Estimated by a model fitted to DFT

cubic TaN(100)/TiSi2(010) (Cmcm) interface by ML-estimated r2SCAN+rVV10 → work of separation 2.88 J/m²
P-4m2 AlGaAs2(100) [zincblende (110)] on P4/nmm LaSF(001) by ML-estimated r2SCAN+rVV10 → work of separation 0.5 J/m²
cubic ZrO2(111)/α-GaF3(0001) interface by ML-estimated r2SCAN+rVV10 → work of separation 1.34 J/m²
orthorhombic FeAl3Si2(001)/cubic InAs(100) interface by ML-estimated r2SCAN+rVV10 (remark: this method failed a lab check: work of separation) → work of separation 2.13 J/m²
rhombohedral MnTiO3(01-12)/anosovite-type Ta3N5(110) interface by ML-estimated r2SCAN+rVV10 → work of separation 1.66 J/m²
bct In(110)/hexagonal Ru(0001) interface by ML-estimated r2SCAN+rVV10 → work of separation 2.87 J/m²
hexagonal Dy(10-10)/cubic BN(100) interface by ML-estimated r2SCAN+rVV10 (remark: this method failed a lab check: work of separation) → work of separation 4.06 J/m²
Pnnm CuSe2(010) on Pnma ScAlO3(001) by ML-estimated r2SCAN+rVV10 (remark: this method failed a lab check: work of separation) → work of separation 0.87 J/m²
Fd-3m LaNi2(110) on Pm-3m SrTl(111) by ML-estimated r2SCAN+rVV10 → work of separation 1.81 J/m²
rhombohedral NiS(11-20)/CsCl-type TbMg(100) interface by ML-estimated r2SCAN+rVV10 → work of separation 3.79 J/m²
tetragonal Y2BiO2(103)/trigonal BaMg2As2(0001) interface by ML-estimated r2SCAN+rVV10 (remark: this method failed a lab check: work of separation) → work of separation 1.04 J/m²
NaCl-type TbN(100)/cubic InP(110) interface by ML-estimated r2SCAN+rVV10 → work of separation 0.83 J/m²
cubic Ir(111)/tetragonal AgInSe2(101) interface by ML-estimated r2SCAN+rVV10 (remark: this method failed a lab check: work of separation) → work of separation 2.18 J/m²
cubic NaBr(100)/cubic ZnTe(100) interface by ML-estimated r2SCAN+rVV10 → work of separation 0.38 J/m²
film of CoAl(110) on molybdenum disilicide-structured WSi2(101) by ML-estimated r2SCAN+rVV10 (remark: this method has passed no lab check, and failed one on pairs that react) → work of separation 4.18 J/m²
orthorhombic LaYO3(001)/tetragonal AlInAs2(100) [zincblende (110)] interface by ML-estimated r2SCAN+rVV10 → work of separation 1.85 J/m²
rhombohedral PdCoO2(0001)/rhombohedral RbLaS2(10-14) interface by ML-estimated r2SCAN+rVV10 (remark: this method failed a lab check: work of separation) → work of separation 1.92 J/m²
cubic Li2Te(111)/cubic AlP(100) interface by ML-estimated r2SCAN+rVV10 → work of separation 0.82 J/m²
P4/mmm FeNi(001) on Fm-3m PtIn2(111) by ML-estimated r2SCAN+rVV10 → work of separation 2.48 J/m²
Pnma Pd3B(110) on I41/a ZrGeO4(001) by ML-estimated r2SCAN+rVV10 (remark: this method failed a lab check: work of separation) → work of separation 1.34 J/m²
tetragonal CoGa3(001)/cubic ScNiSb(100) interface by ML-estimated r2SCAN+rVV10 (remark: this method failed a lab check: work of separation) → work of separation 2.56 J/m²
film of Sr(001) on HfO2(001) (tetragonal zirconia type) by ML-estimated r2SCAN+rVV10 (remark: this method failed a lab check: a work of adhesion's change between two substrates) → work of separation 1.15 J/m²
orthorhombic ZrGe2(021)/tetragonal CuInS2(110) interface by ML-estimated r2SCAN+rVV10 (remark: this method failed a lab check: work of separation) → work of separation 0.89 J/m²
Im-3m W(100) on Fm-3m Al(110) by ML-estimated r2SCAN+rVV10 → work of separation 4.95 J/m²
tetragonal SrHCl(001)/rhombohedral perovskite CsGeI3(11-20) interface by ML-estimated r2SCAN+rVV10 → work of separation 0.17 J/m²
film of Tl(0001) on sinoite-structured Si2N2O(010) by ML-estimated r2SCAN+rVV10 (remark: this method failed its lab check) → work of separation 0.76 J/m²
I4/mmm ZrH2(112) on Fm-3m Al(110) by ML-estimated r2SCAN+rVV10 → work of separation 2.01 J/m²
orthorhombic Cu3Ge(100)/cubic PtSn2(111) interface by ML-estimated r2SCAN+rVV10 → work of separation 1.49 J/m²
hexagonal HfB2(10-11)/hexagonal PbI2(0001) [4H polytype] interface by ML-estimated r2SCAN+rVV10 (remark: this method failed a lab check: work of separation) → work of separation 0.46 J/m²
cubic SrMg(111)/hexagonal NbSe2(0001) interface by ML-estimated r2SCAN+rVV10 → work of separation 1.97 J/m²
cubic TiRu(100)/tetragonal BaSe3(100) interface by ML-estimated r2SCAN+rVV10 (remark: this method failed a lab check: work of separation) → work of separation 3.59 J/m²
orthorhombic PdGe(101)/orthorhombic Y4C5(110) interface by ML-estimated r2SCAN+rVV10 → work of separation 1.96 J/m²